Estimated by a model fitted to DFT

crystal  method  remark  work of separation [J/m²]
TiGa3 (001) on an OsAs2 (010) substrate  ML-r²SCAN+rVV10  this method failed a lab check: work of separation  2.6
TiAl3 (101) on a LiTl (110) substrate  ML-r²SCAN+rVV10  -  1.89
Imm2 Cu2GeTe3(101) on P4/mbm YB4(100)  ML-r²SCAN+rVV10  -  2.11
Al(001) on GaPO4(01−12) (berlinite structure)  ML-r²SCAN+rVV10  this method failed a lab check: a work of adhesion's change between two substrates  1.17
CaAg (001) on a ThO2 (111) substrate  ML-r²SCAN+rVV10  this method failed a lab check: work of separation  0.85
Ta (110) on a LaSn3 (111) substrate  ML-r²SCAN+rVV10  -  2.81
CuPd (110) in contact with MgAl2O4 (001) (spinel type)  ML-r²SCAN+rVV10  this method failed a lab check: a work of adhesion's change between two substrates  0.93
Fm-3m CoSi2(110) on P63/mmc MoS2(0001)  ML-r²SCAN+rVV10  this method failed a lab check: work of separation  0.52
CdCl2 (0001) on a GaAsO4 (0001) substrate  ML-r²SCAN+rVV10  -  0.35
Cu (111) on a LuIr2 (100) substrate  ML-r²SCAN+rVV10  -  3.53
TiB2 (10-12) on a Ti2AlN (0001) substrate  ML-r²SCAN+rVV10  -  4.5
V3S (110) on an Ag2SiS3 (001) substrate  ML-r²SCAN+rVV10  this method failed a lab check: work of separation  1.34
Ag (001) in contact with Bi2O3 (−101) (bismite type)  ML-r²SCAN+rVV10  this method failed a lab check: a work of adhesion's change between two substrates  0.8
Al(001) on Nb2C(01−12) (anti-CdI2 structure)  ML-r²SCAN+rVV10  this method has passed no lab check, and failed one on pairs that react  3.15
NbAs (103) on an YMg (110) substrate  ML-r²SCAN+rVV10  -  2.46
Ag (001) in contact with CaWO4 (112) (scheelite type)  ML-r²SCAN+rVV10  this method failed a lab check: a work of adhesion's change between two substrates  0.62
Co2MnSn (111) on a tetragonal MoO2 (100) substrate  ML-r²SCAN+rVV10  -  2.3
Sn (101) on a CuInSe2 (101) substrate  ML-r²SCAN+rVV10  this method failed a lab check: work of separation  0.73
Ag(111) on W5Si3(101) (W5Si3 structure)  ML-r²SCAN+rVV10  this method has passed no lab check, and failed one on pairs that react  2.54
V8N (100) on a cubic C (110) substrate  ML-r²SCAN+rVV10  this method failed a lab check: work of separation  6.38
HfS2 (0001) on a BeSe (111)A substrate  ML-r²SCAN+rVV10  -  0.44
NbAs (001) on a Gd2Ti2O7 (100) substrate  ML-r²SCAN+rVV10  this method failed a lab check: work of separation  1.2
Y2C (0001) on a LaCu2 (10-11) substrate  ML-r²SCAN+rVV10  -  1.9
Co2Al9 (101) on a ZnTe (110) substrate  ML-r²SCAN+rVV10  this method failed a lab check: work of separation  1.06
MgAu (111) on an AgCuS (001) substrate  ML-r²SCAN+rVV10  this method failed a lab check: work of separation  2.02
Mo5Si3 (110) on a NdScO3 (001) substrate  ML-r²SCAN+rVV10  this method failed a lab check: work of separation  1.88
FeCo (110) on a Hf5Ge3 (10-11) substrate  ML-r²SCAN+rVV10  -  3.86
Fm-3m Au(111) on Pm-3m LuPd(110)  ML-r²SCAN+rVV10  -  2.89
Cu3Al (100) on a ZrTe2 (0001) substrate  ML-r²SCAN+rVV10  -  0.86
ScGe (111) on a Pb (110) substrate  ML-r²SCAN+rVV10  -  1.12
β-Co (100) on a Nb (100) substrate  ML-r²SCAN+rVV10  -  4.2
NbRh3 (100) on a TiAl3 (101) substrate  ML-r²SCAN+rVV10  -  4.64